Neural-network predictions for possibly hypothetical materials (not simulated directly):

Task: estimate the ML-r2SCAN+rVV10 with HSE06 band edges result for N on Te's site in YCuTe2 [P3m1] (remark: further charges may be stable).
Answer: transition level above valence band (0/-1) 0.03 eV

Q: What does ML-r2SCAN+rVV10 give for amorphous Si51La38Ge11 oxide (remark: a learned potential made the glass)?
A: The Young's modulus is 73 GPa.

Q: What does an ML model of a dielectric-dependent hybrid + spin-orbit coupling give for the Ca0.5Ba0.5TiO3/LaSc0.5Al0.5O3 interface, coherently strained to (001)-oriented SrHfO3 (remark: this method failed a lab check)?
A: The electron barrier from the first layer into the second is 2.67 eV.

Q: What does ML-r2SCAN+rVV10 give for monolayer ZrS2 on Hf(0001)?
A: The unrelaxed work of separation is 3.24 J/m².